Cs2N4ReY in Pmn21, no. 31 by ML-r²SCAN + SOC → spin-orbit-induced spin splitting in the conduction band 1.5 meV
Na8O6Si in P63cm, no. 185 by ML-r²SCAN + SOC → r²SCAN bandgap including SOC 2.47 eV